Output of a DFT surrogate for known or invented materials (not calculations)

ML-r²SCAN+rVV10 predicts that CdSe(0001)A (P63mc)/MoTe2(0001) (P63/mmc) has a minimum atom–atom distance between film and substrate of 3.27 Å.
ML-r²SCAN+rVV10 predicts that BaSiO3(001) (P212121)/ZnAs2(100) (P21/c) has a minimum atom–atom distance between film and substrate of 2.03 Å.
ML-r²SCAN+rVV10 gives P4/nmm LaSF(001) on P63/mmc Co(0001), fit 3 a minimum atom–atom distance between film and substrate of 2.32 Å.
ML-r²SCAN+rVV10 gives V(100) (Im-3m)/Al(100) (Fm-3m) a minimum atom–atom distance between film and substrate of 2.57 Å.
ML-r²SCAN+rVV10 gives PdGa(100) (P213)/SrO2(001) (I4/mmm) a minimum atom–atom distance between film and substrate of 1.92 Å.
ML-r²SCAN+rVV10 predicts that Pnma CaSc2O4(100) on P4mm PbTiO3(100) has a minimum atom–atom distance between film and substrate of 1.90 Å.
ML-r²SCAN+rVV10 predicts that TmTl(100) (Pm-3m)/CaCd2P2(10-11) (P-3m1) has a minimum atom–atom distance between film and substrate of 2.73 Å.
ML-r²SCAN+rVV10 gives Mg(10-11) (P63/mmc)/ZrIr3(100) (Pm-3m), coincidence cell 2 a minimum atom–atom distance between film and substrate of 2.58 Å.